Task: estimate the ML-r²SCAN result for Au2Pt2Al3 in C2/m.
Answer: energy of formation -0.71 eV per atom

Task: estimate the ML-r2SCAN+rVV10 with HSE06 band edges result for cubic K2S(111) on top of orthorhombic ScAlO3(100).
Answer: valence offset (film less substrate) 2.47 eV

Task: estimate the ML-r²SCAN result for GeSbO4 in C2/c.
Answer: static permittivity 17.3

Task: estimate the ML-HSE result for the point defect N_O in Al2CaO4 in Fd-3m (remark: further charges may be stable).
Answer: transition level above valence band (0/-1) 2.31 eV

Q: What does ML-r²SCAN give for KNa2VO4 in I-42m?
A: The mean electron mass is 3.1 electron masses.

Task: estimate the ML-r²SCAN result for the NbRh/GaN(0001) contact.
Answer: interface energy 0.61 J/m²

Q: What does ML-r2SCAN+rVV10 with HSE06 band edges give for Pt(001)/SnO2(110)?
A: The electron barrier is 0.23 eV.

Q: What does ML-r²SCAN give for Pb3La2O9 in P-1?
A: The hole mass is 3.8 m_e.

Task: estimate the ML-r²SCAN result for the (001) surface of Fe5OsAl2 in Immm.
Answer: adsorption energy of CO by r2SCAN -1.98 eV

Task: estimate the ML-r²SCAN result for Ti4Mn15VSi12 in P2/m.
Answer: mean linear thermal expansion at 300 K 10.3 ppm/K

Q: What does ML-r²SCAN give for Nb5Ti5P6 in Amm2?
A: The plasma frequency is 2.30 eV.

Q: What does ML-r²SCAN give for Bi3V7La2Ba12O38 in P-1?
A: The hole mass is 9.2 m_e.

Q: What does ML-r²SCAN give for Mn6Sb2TeSe3 in C2/m?
A: The plasma frequency is 1.93 eV.

Task: estimate the ML-r²SCAN result for Cr16Cu7Nb6(11-2) surface in P2.
Answer: surface energy 2.28 J/m²

Task: estimate the ML-HSE06+SOC result for GaAs0.0625Sb0.9375/MgSe on InP(001) (remark: this method failed a lab check).
Answer: hole barrier from the first layer into the second 2.54 eV

Q: What does ML-r2SCAN with hybrid band edges give for amorphous Nb0.7Zr0.3O1.71N0.43 on GaN (remark: a learned potential made the glass; this method failed a lab check)?
A: The electron barrier is 0.35 eV.

Task: estimate the ML-r2SCAN with hybrid band edges result for the GaN/a-La0.6Sc0.4O1.5 interface (remark: a learned potential made the glass; this method failed a lab check).
Answer: electron barrier 1.73 eV

Q: What does ML-r²SCAN give for amorphous SiO2/HfO2 with a mixed-oxide dipole layer (50% Li, 50% Rb) (remark: a learned potential made the glass; this method failed a lab check; the HfO2 is largely crystalline)?
A: The threshold shift is -1.609 V.

Task: estimate the ML-r²SCAN result for Al4GeSbTe7 in Amm2.
Answer: predicted band gap 0.26 eV

Q: What does ML-GGA-PBEsol give for Sn2Al3Ba20Te15 in Cmmm?
A: The bulk modulus is 28.0 GPa.

Q: What does ML-r²SCAN give for the ScNi5/InGaP2(001) contact?
A: The interface energy is -0.54 J/m².

Task: estimate the ML-HSE06+SOC result for the InxAl1−xP (x = 0.125)–Al0.375Ga0.625As0.75Sb0.25 heterointerface on GaAs(001) (remark: this method failed a lab check).
Answer: hole barrier from the first layer into the second -1.10 eV

Task: estimate the ML-r2SCAN+rVV10 result for Ca3SrO4(201) surface in P-421m.
Answer: ionization potential 3.93 eV

Task: estimate the ML-r2SCAN+rVV10 with HSE06 band edges result for CuZn(110) on CaCO3(10−14) (calcite structure).
Answer: electron barrier 3.71 eV